Neural-network predictions (not simulated directly).

1. Pu$_{3}$Te$_{4}$ (I-43d, no. 220): ML-r2SCAN+rVV10 orientation-averaged linear expansion coefficient α(300 K) 16 10⁻⁶/K
2. NbGaBa$_{2}$O$_{6}$ (I4/m, no. 87): ML-r2SCAN orientation-averaged linear expansion coefficient α(300 K) 10 10⁻⁶/K
3. V7Ge24PN32 (Pm-3m): ML-r2SCAN orientation-averaged linear expansion coefficient α(300 K) 8 10⁻⁶/K
4. Sn$_{4}$Ag$_{6}$Sc$_{2}$Y$_{2}$La (P-4m2, no. 115): ML-r2SCAN, quasi-harmonic to first order average linear CTE at 300 K (r2SCAN) 14 10⁻⁶/K
5. Al$_{2}$InPd$_{5}$ (I4/mmm, no. 139): ML-r2SCAN orientation-averaged linear expansion coefficient α(300 K) 13 10⁻⁶/K
6. CrMnSe$_{2}$ (C2/m, no. 12): ML-r2SCAN, quasi-harmonic to first order average linear CTE at 300 K (r2SCAN) 18 10⁻⁶/K
7. WMo2Cr3 (Cmmm): ML-r2SCAN orientation-averaged linear expansion coefficient α(300 K) 6 10⁻⁶/K
8. Al$_{5}$Pd$_{6}$Hf (Immm, no. 71): ML-r2SCAN orientation-averaged linear expansion coefficient α(300 K) 12 10⁻⁶/K
9. Sn$_{2}$BiLa$_{12}$KO$_{24}$ (R3, no. 146): ML-r2SCAN, quasi-harmonic to first order average linear CTE at 300 K (r2SCAN) 8 10⁻⁶/K
10. Ba2Ag (I4/mmm): ML-r2SCAN orientation-averaged linear expansion coefficient α(300 K) 20 10⁻⁶/K
11. Al3VN4 (P63/mmc): ML-r2SCAN, quasi-harmonic to first order average linear CTE at 300 K (r2SCAN) 6 10⁻⁶/K
12. InPd$_{2}$Y (Ibam, no. 72): ML-r2SCAN, quasi-harmonic to first order average linear CTE at 300 K (r2SCAN) 14 10⁻⁶/K